Machine-learning estimates, not calculations

We ran ML-r2SCAN+rVV10 on P-3m1 Ni2In3(0001) on Pm-3m YB6(111) and found that its interface separation energy is 1.32 J/m².

We ran ML-r2SCAN+rVV10 on Co2B(101) on top of Si(110) (remark: this method failed a lab check: work of separation) and found that its interface separation energy is 3.78 J/m².

When NbSi2(10-10) on top of TlBr(110) is calculated with ML-r2SCAN+rVV10 (remark: this method failed a lab check: work of separation), the interface separation energy is 1.21 J/m².

We ran ML-r2SCAN+rVV10 on CaAg(010) on top of Ba2Bi2O5(100) (remark: this method failed a lab check: work of separation) and found that its interface separation energy is 1.15 J/m².

We ran ML-r2SCAN+rVV10 on ScRh3(111) on top of Na2Se(111) (remark: this method failed a lab check: work of separation) and found that its interface separation energy is 0.71 J/m².

We ran ML-r2SCAN+rVV10 on HfMo2(110) on top of Zr2Se(100) and found that its interface separation energy is 2.7 J/m².

We ran ML-r2SCAN+rVV10 on Au(111) on top of Lu2WO6(100) (remark: this method failed a lab check: work of separation) and found that its interface separation energy is 0.73 J/m².

When MgTi2O5(001) on top of Nd2O2Se(0001) is calculated with ML-r2SCAN+rVV10, the interface separation energy is 1.44 J/m².